- amorphous As95Zr5 oxynitride with 87% N: ML-DFT (r2SCAN) (remark: a learned potential made the glass) DC dielectric constant 13.1
- orthorhombic Sb5Si2S3 in No. 65, (010) slab: ML-DFT (r2SCAN) surface formation energy 0.07 J/m2
- cubic Nd2Hf2O7 in No. 227, (110) slab, from the bulk band edges: ML-hybrid DFT (HSE06) (remark: 4f levels left out) ionization potential 6.16 eV
- tetragonal Y6Sc6Si2Ge6C in No. 139: ML-DFT (r2SCAN) plasma energy ħω_p 1.51 eV
- ScPd3 on diamond(111): ML-r2SCAN with HSE06 band edges (remark: this method failed a lab check) electron injection barrier 4.15 eV
- orthorhombic Ti4NiC2 in No. 63, (001) slab: ML-DFT (r2SCAN) surface formation energy 2.40 J/m2
- tetragonal Hf2Pd9Ag in No. 123: ML-r2SCAN, quasi-harmonic to first order average linear CTE at 300 K (r2SCAN) 11.4 ppm/K
- rhombohedral K3La3US8 in No. 166, (11-20) slab: ML-r2SCAN+rVV10 ionization potential 3.71 eV
- orthorhombic IrAcY4 in No. 71: ML-DFT (r2SCAN) predicted Eg 0.00 eV
- orthorhombic Al2Si3C2 in No. 74: ML-DFT (r2SCAN) bulk modulus 138 GPa
- non-crystalline Te-Se-Si (34 at.% Se and 27 at.% Si, balance Te): ML-r2SCAN with HSE06's shift (remark: a learned potential made the glass; this method failed a lab check) predicted E_Tauc 1.37 eV
- TiTe2(0001)/SiO2(101) (P4_12_12): ML-r2SCAN+rVV10 with HSE06 band edges (remark: this method failed a lab check) electron injection barrier 2.98 eV
- rhombohedral MoB2S4 in No. 160: ML-r2SCAN and r2SCAN+rVV10 electronic contribution to the dielectric constant 8.8
- triclinic MnCa3Si10O6N12 in No. 1: ML-DFT (r2SCAN) bulk modulus 140 GPa
- tetragonal VRe2Al in No. 123: ML-DFT (PBEsol) formation enthalpy -0.25 eV atom⁻¹
- orthorhombic YMnInTe3 in No. 63: ML-hybrid DFT (HSE06) predicted Eg 1.51 eV